Neural-network predictions for real and hypothetical materials.

When the cubic VRh3(100)/monoclinic GdNbO4(22-1) contact is calculated with ML-r2SCAN+rVV10 with HSE06 band edges (remark: this method failed a lab check; 4f levels left out), the ΦBn is 1.36 eV.
We ran ML-r2SCAN+rVV10 with HSE06 band edges on Fm-3m Cu(100) on Fm-3m TbN(100) (remark: this method failed a lab check; 4f levels left out) and found that its ΦBn is -0.21 eV.
When the hexagonal WB2(0001)/monoclinic InTaO4(010) contact is calculated with ML-r2SCAN+rVV10 with HSE06 band edges (remark: this method failed a lab check), the ΦBn is 1.20 eV.
We ran ML-r2SCAN+rVV10 with HSE06 band edges on the cubic Au(111)/orthorhombic Ag2BaSnS4(001) contact (remark: this method failed a lab check) and found that its ΦBn is 0.92 eV.
We ran ML-r2SCAN+rVV10 with HSE06 band edges on the cubic CuAu3(100)/monoclinic ZrMo2O8(001) contact (remark: this method failed a lab check) and found that its ΦBn is 0.42 eV.
When the cubic FeCo(110)/cubic Si(111) contact is calculated with ML-r2SCAN+rVV10 with HSE06 band edges (remark: this method failed a lab check), the ΦBn is 0.56 eV.
When the trigonal TiTe2(0001)/orthorhombic ZnSiN2(010) contact is calculated with ML-r2SCAN+rVV10 with HSE06 band edges (remark: this method failed a lab check), the ΦBn is 2.92 eV.
When the hexagonal Be(0001)/trigonal MgBe2N2(0001) contact, lattice match 3 is calculated with ML-r2SCAN+rVV10 with HSE06 band edges (remark: this method failed a lab check), the ΦBn is 4.15 eV.
We ran ML-r2SCAN+rVV10 with HSE06 band edges on the hexagonal Mo2GaC(0001)/cubic Cs2SnCl6(111) contact, lattice match 3 (remark: this method failed a lab check) and found that its ΦBn is 0.13 eV.
When Pm-3m NiAl(110) on Fm-3m RbF(100) is calculated with ML-r2SCAN+rVV10 with HSE06 band edges (remark: this method failed a lab check), the ΦBn is 2.40 eV.
We ran ML-r2SCAN+rVV10 with HSE06 band edges on the hexagonal Ti(0001)/orthorhombic BaTiO3(010) contact (remark: this method failed a lab check) and found that its ΦBn is 0.14 eV.
When the hexagonal Nb2AlC(0001)/orthorhombic Al2TiO5(011) contact is calculated with ML-r2SCAN+rVV10 with HSE06 band edges (remark: this method failed a lab check), the ΦBn is 0.59 eV.
We ran ML-r2SCAN+rVV10 with HSE06 band edges on the TaN(10-11) [P-62m]/cubic NaCl(100) contact, lattice match 2 (remark: this method failed a lab check) and found that its ΦBn is 1.97 eV.
We ran ML-r2SCAN+rVV10 with HSE06 band edges on I4/mcm Co2B(101) on Pmc21 AlGaN2(010) [wurtzite (10-10)] (remark: this method failed a lab check) and found that its ΦBn is 2.05 eV.
We ran ML-r2SCAN+rVV10 with HSE06 band edges on the hexagonal Ti2InN(0001)/rhombohedral KLaO2(0001) contact (remark: this method failed a lab check) and found that its ΦBn is 4.44 eV.
We ran ML-r2SCAN+rVV10 with HSE06 band edges on the hexagonal Ti5Si3(10-10)/rhombohedral La4Ti3O12(01-12) contact, lattice match 2 (remark: this method failed a lab check) and found that its ΦBn is 0.58 eV.